Q: What does ML-r2SCAN and r2SCAN+rVV10 give for Cs2PS5 (space group P2221)?
A: The electronic dielectric constant is 3.69.

Q: What does ML-r2SCAN meta-GGA give for MgP₂N₄ (space group I4̄2d)?
A: The clamped-ion permittivity ε_∞ computed with the r2SCAN functional is 4.13.

Task: estimate the ML-r2SCAN meta-GGA result for Sr₄V₂O₉ (space group R3).
Answer: clamped-ion permittivity ε_∞ computed with the r2SCAN functional 3.58

Task: estimate the ML-HSE06 hybrid DFT result for Zn₃TeO₄F₄ (space group P2/c).
Answer: electronic dielectric constant 3.11

Task: estimate the ML-r2SCAN meta-GGA result for AgY₁₂F₂₃ (space group P1̄).
Answer: clamped-ion permittivity ε_∞ computed with the r2SCAN functional 4.68

Q: What does ML-r2SCAN meta-GGA give for V2O5 (space group C2/c)?
A: The electronic dielectric constant is 8.2.

Q: What does ML-HSE06, on the structure from r2SCAN+U give for Li8SnO6 (space group P63cm)?
A: The electronic dielectric constant is 2.82.

Q: What does ML-HSEsol give for ordered ZnSi₀.₅Ge₀.₅P₂ (space group P2₁3)?
A: The electronic dielectric constant is 9.8.

Q: What does ML-r2SCAN meta-GGA give for CsTlZnB₂O₅ (space group P1̄)?
A: The electronic dielectric constant is 3.01.

Task: estimate the ML-r2SCAN meta-GGA result for Ta₂Ru₂SnTe (space group I4̄2d).
Answer: clamped-ion permittivity ε_∞ computed with the r2SCAN functional 18.4

Q: What does ML-r2SCAN meta-GGA give for NaAlO₂ (sodium metaaluminate) (space group Pna2₁)?
A: The electronic dielectric constant is 2.49.

Q: What does ML-r2SCAN meta-GGA give for Ge₂VS₂F₅ (space group Cm)?
A: The electronic dielectric constant is 4.44.